Au3Ge8Ir (R3m, No. 160) / ML-r2SCAN meta-GGA / cohesive energy with spin-orbit coupling: 3.85 eV/atom
Pt2GeIn (P4/mmm, No. 123) / ML-r2SCAN meta-GGA / cohesive energy with spin-orbit coupling: 4.47 eV/atom
hafnium scandium magnesium antimonide Hf3Sc3MgSb2 (P-62m, No. 189) / ML-r2SCAN meta-GGA / universal anisotropy index: 0.36
gadolinium indium titanium sulfide Gd3InTiS7 (P1, No. 1) / ML-r2SCAN meta-GGA / gap slope with pressure: -29 meV/GPa
fcc Cu(111) on top of tetragonal TiSb2(110) / ML-r2SCAN+rVV10 / contact potential: 0.24 eV
intermetallic Mg2CuPd5 (Pbam, No. 55) / ML-r2SCAN meta-GGA / interband ε2 (0.75 eV): 36.6
C16H14O2 (P2_12_12, No. 18) / ML-r2SCAN+rVV10 shifted to the HSE06 gap / efficiency of an ideal solar cell 0.5 μm thick by direct absorption: 0.2 %
YHfZr2SiS3 (P-4m2, No. 115) / ML-r2SCAN meta-GGA / reflectance (dip in reflectance): 32.4 %
LaTa3Zn (P4/mbm) / ML-r2SCAN meta-GGA / elastic constant (C33): 158 GPa
intermetallic CaAu3Ga (Pa-3, No. 205) / ML-r2SCAN meta-GGA / elastic constant (C44): 27.4 GPa
barium gold germanide BaAuGe (Imm2, No. 44) / ML-r2SCAN meta-GGA / cohesive energy with spin-orbit coupling: 3.89 eV/atom
NbTlIn2Ag6Br6F12 (R3m, No. 160) / ML-r2SCAN+rVV10 / density: 5.81 g/cm³
calcium zinc titanium oxide CaZnTi2O6 (R3, No. 146) / ML-r2SCAN with spin–orbit coupling / valence spin splitting: 3.65 meV
NiBaO2 (Cmme) / ML-r2SCAN meta-GGA / longitudinal sound speed: 4.77 km/s
yttrium aluminum antimonide Y3AlSb2 (Ibam, No. 72), neutral Al vacancy (VAl), at the Al-rich extreme / ML-r2SCAN+rVV10 / unrelaxed formation energy: 1.20 eV
intermetallic Rh2TaIn (P4/mmm, No. 123) / ML-r2SCAN meta-GGA / predicted band gap with spin-orbit coupling: 0.00 eV
Ta3NiCo (Cmcm) / ML-r2SCAN meta-GGA / log moment slope with log volume: 2.89
Li4CrGeO6 (C2, No. 5) / ML-r2SCAN+U shifted to the HSE06 gap / Abbe number: 12.4
Ac2CaSe4 (I4/mmm) / ML-r2SCAN shifted to the HSE06 gap / birefringence at long wavelengths: 0.055
ZrBr4 (zirconium(IV) bromide) (P2/c, No. 13) / ML-r2SCAN with spin–orbit coupling / valence spin splitting coefficient α: 0.0000 eV Å
a-Sn25.9Si4.1Ga4.1O66 / ML-r2SCAN+rVV10 (remark: a learned potential made the glass) / mean bond length: 2.010 Å
Y3Ni2Sn3 (Cmcm) / ML-r2SCAN meta-GGA / permittivity at 633 nm (ε1): 2.6
intermetallic Ta2Mn9 (C2/m, No. 12) / ML-r2SCAN meta-GGA / reflectance (dip in reflectance): 51.1 %
CaRh2In (Fm-3m) / ML-r2SCAN meta-GGA / least unscreened plasma energy over polarisations: 4.85 eV
Ni2Nb4Ge5 (Ibam) / ML-r2SCAN meta-GGA / permittivity at 633 nm (ε2): 21.7
CuHg2BS4 (I-42m, No. 121) / ML-r2SCAN meta-GGA / predicted gap slope with log volume: -3.58 eV
K3Zn3Te2Au3S10 (Cmme, No. 67) / ML-r2SCAN+rVV10 shifted to the HSE06 gap / onset of direct absorption at 1 per μm: 2.54 eV
intermetallic NbMgAl2Ga2 (P-3m1, No. 164) / ML-r2SCAN meta-GGA / reflectance (550 nm): 52.3 %
CsBaTa2Sb2I11 (R-3m) / ML-HSE06 hybrid DFT / predicted least direct gap: 1.54 eV
Ta2Nb2SiBAu2 (Pm, No. 6) / ML-r2SCAN meta-GGA / permittivity at 633 nm (ε2): 21.6
Pb2CdTeS2 (P-1, No. 2) / ML-r2SCAN meta-GGA / mean longitudinal polar phonon: 19.2 meV
intermetallic La6YRh2Cu (R3, No. 146) / ML-r2SCAN meta-GGA / longitudinal sound speed: 2.83 km/s